Within ML-DFT (r2SCAN), a (301) slab of tetragonal Ba3Si2 in #127 is found to have a vacuum work function of 2.17 eV.